Approximate values from a learned model for possibly hypothetical materials:

With ML-r2SCAN+rVV10, we obtain for 2L-Nb3CoSe8 (remark: this method failed a lab check) a W_sep of 0.35 J m⁻².

With ML-r2SCAN+rVV10, we obtain for 2L-HfSe3 (remark: this method failed a lab check) a W_sep of 0.34 J m⁻².

With ML-r2SCAN+rVV10, we obtain for bilayer TaRhTe4 (remark: this method failed a lab check) a W_sep of 0.36 J m⁻².

Calculations on 2L-SnCl2 with ML-r2SCAN+rVV10 (remark: this method failed a lab check) yield a W_sep of 0.25 J m⁻².

With ML-r2SCAN+rVV10, we obtain for 2L-PtBr2 (remark: this method failed a lab check) a W_sep of 0.27 J m⁻².

Calculations on 2L-TaSe2 with ML-r2SCAN+rVV10 (remark: this method failed a lab check) yield a W_sep of 0.36 J m⁻².

Calculations on 2L-As2NiS6 with ML-r2SCAN+rVV10 (remark: this method failed a lab check) yield a W_sep of 0.28 J m⁻².

Calculations on 2L-V3S4 with ML-r2SCAN+rVV10 (remark: this method failed a lab check) yield a W_sep of 0.36 J m⁻².

Calculations on 2L-ThTe3 with ML-r2SCAN+rVV10 (remark: this method failed a lab check) yield a W_sep of 0.29 J m⁻².

With ML-r2SCAN+rVV10, we obtain for bilayer GeBr2 (remark: this method failed a lab check) a W_sep of 0.21 J m⁻².

Calculations on 2L-Ag2BrF(H2O) with ML-r2SCAN+rVV10 (remark: this method failed a lab check) yield a W_sep of 0.57 J m⁻².

Calculations on 2L-Y2PI2 with ML-r2SCAN+rVV10 (remark: this method failed a lab check) yield a W_sep of 0.23 J m⁻².

Calculations on bilayer DyS3 with ML-r2SCAN+rVV10 (remark: this method failed a lab check) yield a W_sep of 0.35 J m⁻².

With ML-r2SCAN+rVV10, we obtain for 2L-VNi2Se2 (remark: this method failed a lab check) a W_sep of 0.39 J m⁻².

Calculations on 2L-Ni(SH)2 with ML-r2SCAN+rVV10 (remark: this method failed a lab check) yield a W_sep of 0.44 J m⁻².

Calculations on 2L-AlSbSe3 with ML-r2SCAN+rVV10 (remark: this method failed a lab check) yield a W_sep of 0.27 J m⁻².

With ML-r2SCAN+rVV10, we obtain for 2L-NiS2 (remark: this method failed a lab check) a W_sep of 0.45 J m⁻².

Calculations on 2L-LaIn2S4 with ML-r2SCAN+rVV10 (remark: this method failed a lab check) yield a W_sep of 0.31 J m⁻².

Calculations on 2L-ThS3 with ML-r2SCAN+rVV10 (remark: this method failed a lab check) yield a W_sep of 0.28 J m⁻².

Calculations on 2L-Ta3IrSe8 with ML-r2SCAN+rVV10 (remark: this method failed a lab check) yield a W_sep of 0.34 J m⁻².

With ML-r2SCAN+rVV10, we obtain for 2L-CrAsS4 (remark: this method failed a lab check) a W_sep of 0.26 J m⁻².

With ML-r2SCAN+rVV10, we obtain for 2L-TcTe2 (remark: this method failed a lab check) a W_sep of 0.33 J m⁻².

Calculations on 2L-PdS2 with ML-r2SCAN+rVV10 (remark: this method failed a lab check) yield a W_sep of 0.40 J m⁻².